# Machine-learning estimates for real and hypothetical materials (not simulated directly)

We ran ML-DFT (r2SCAN) on RbAgF4 [I4/mcm] and found that its linear pressure coefficient of E_g is -32 meV/GPa. When C22H16Sn2Br8 [P-1] is calculated with ML-r2SCAN+rVV10 shifted to the HSE06 gap, the refractive index n (λ → ∞) is 2.0. We ran ML-r2SCAN+U on orthorhombic Cr2GeO5 [Cmcm] (at 300 kelvin) and found that its median mean free path Λ of thermal energy carriers is 133 nm. When orthorhombic Ti5Sb6Al [Immm] is calculated with ML-DFT (r2SCAN), the total solar absorptance of an opaque surface is 49 %. When monoclinic Th6SiAs2Te3 [C2/m] is calculated with ML-r2SCAN+rVV10, the interband part of Im ε(ω) at a photon energy of 1.5 eV is 5.0. We ran ML-DFT (r2SCAN) on orthorhombic Sc6RhGa5 [Cmmm] and found that its electronic DOS at the Fermi energy is 0.40 per eV per atom. When cubic Ti2Cr2Ga4Cu5Ir3 [F-43m] is calculated with ML-r2SCAN+rVV10, the energy of the lowest non-ferromagnetic order relative to the ferromagnetic state is -48 meV per magnetic atom. When LiCoHP3O10 [C2] is calculated with ML-r2SCAN+U, the ΔE to next CB (same spin) is 0.1 eV.